Compound & Method & Remark & Interfacial work of separation [J/m^2] \\
\hline
SrTiO$_{3}$ (100) with a ScSb (100) overlayer, lattice match 3 & ML-r²SCAN+rVV10 & this method failed a lab check & 1.13 \\
Ia-3 In2O3(100) on Fm-3m MgSe(100) & ML-r²SCAN+rVV10 & this method failed a lab check & 1.26 \\
SbI$_{3}$ (0001) with a CrSb (0001) overlayer & ML-r²SCAN+rVV10 & this method failed a lab check & 1.14 \\
C2/c CaAl4O7(110) on F-43m GaP(110) & ML-r²SCAN+rVV10 & this method failed a lab check & 1.36 \\
MgPSe$_{3}$ (0001) with a Ta$_{2}$B (101) overlayer & ML-r²SCAN+rVV10 & this method failed a lab check & 2.51 \\
NaCl (100) with a HoS (100) overlayer & ML-r²SCAN+rVV10 & this method failed a lab check & 0.36 \\
Cs$_{2}$O (0001) with a NbP (001) overlayer & ML-r²SCAN+rVV10 & this method failed a lab check & 0.49 \\
rhombohedral Ga$_{2}$O$_{3}$ (10-11) with a MoC (11-20) overlayer, lattice match 3 & ML-r²SCAN+rVV10 & this method failed a lab check & 2.43 \\
SrSi$_{6}$N$_{8}$ (100) with a TmIn$_{3}$ (100) overlayer & ML-r²SCAN+rVV10 & this method failed a lab check & 2.17 \\
NiSi (011) with a TlBiS$_{2}$ (10-11) overlayer, lattice match 2 & ML-r²SCAN+rVV10 & this method failed a lab check & 1.28 \\
P-3m1 Pr2O2S(0001) on F-43m GaP(110) & ML-r²SCAN+rVV10 & this method failed a lab check & 0.83 \\
KI (100) with an AgCuS (110) overlayer, lattice match 2 & ML-r²SCAN+rVV10 & this method failed a lab check & 0.39 \\
Cu (100) with a BaF$_{2}$ (110) overlayer, lattice match 4 & ML-r²SCAN+rVV10 & this method failed a lab check & 0.60 \\
ZnSe (110) with a TiSe$_{2}$ (0001) overlayer & ML-r²SCAN+rVV10 & this method failed a lab check & 0.23 \\
P42/mnm TaO2(100) on Ia-3 Lu2O3(110) & ML-r²SCAN+rVV10 & this method failed a lab check & 1.65 \\
C2/c CaGa4O7(100) on Fm-3m SrO(100) & ML-r²SCAN+rVV10 & this method failed a lab check & 1.63 \\